Properties predicted by machine learning (not simulated directly):

[ML-HSE06+SOC] Si/Ge0.1875Si0.8125 heterojunction on a (110) Ge substrate (remark: this method failed a lab check): hole barrier from the first layer into the second = -0.10 eV
[ML-HSE06+SOC] In0.625Al0.375As0.875P0.125/Ga0.1875In0.8125As heterojunction on a (001) InP substrate (remark: this method failed a lab check): hole barrier from the first layer into the second = -0.31 eV
[ML-HSE06+SOC] In0.875Ga0.125As/Zn0.6875Mg0.3125Te on GaSb(001) (remark: this method failed a lab check): hole barrier from the first layer into the second = 0.31 eV
[ML-HSE06+SOC] Ga0.25Al0.75N/In0.3125Al0.4375Ga0.25N heterojunction on a (0001) AlN substrate (remark: this method failed a lab check): hole barrier from the first layer into the second = -0.83 eV
[ML-HSE06+SOC] GaAs0.0625P0.375Sb0.5625/Cd0.5Zn0.5Se heterojunction on a (001) InAs substrate (remark: this method failed a lab check): hole barrier from the first layer into the second = 1.14 eV
[ML-HSE06+SOC] Al0.3125Ga0.6875As0.75P0.25/In0.875Ga0.125As0.9375P0.0625 heterojunction on a (001) GaSb substrate (remark: this method failed a lab check): hole barrier from the first layer into the second = 0.13 eV
[ML-HSE06+SOC] Mg0.3125Hg0.6875S/ZnS0.0625Se0.4375Te0.5 heterojunction on a (110) InP substrate (remark: this method failed a lab check): hole barrier from the first layer into the second = -0.69 eV
[ML-HSE06+SOC] Hg0.5Mg0.5Se/CdSe on InP(001) (remark: this method failed a lab check): hole barrier from the first layer into the second = -0.06 eV
[ML-HSE06+SOC] GaAs0.9375P0.0625/Si0.5Ge0.5 on Si(001) (remark: this method failed a lab check): hole barrier from the first layer into the second = -0.06 eV
[ML-HSE06+SOC] Hg0.3125Mg0.6875S0.5Te0.5/Zn0.375Cd0.125Mg0.5Se heterojunction on a (110) MgSe substrate (remark: this method failed a lab check): hole barrier from the first layer into the second = 0.70 eV
[ML-HSE06+SOC] InP/Hg0.6875Mg0.3125Se0.8125Te0.1875 heterojunction on a (001) GaSb substrate (remark: this method failed a lab check): hole barrier from the first layer into the second = 0.07 eV
[ML-HSE06+SOC] In0.4375Ga0.5625P/GaP0.5625Sb0.4375 on GaAs(001) (remark: this method failed a lab check): hole barrier from the first layer into the second = -0.78 eV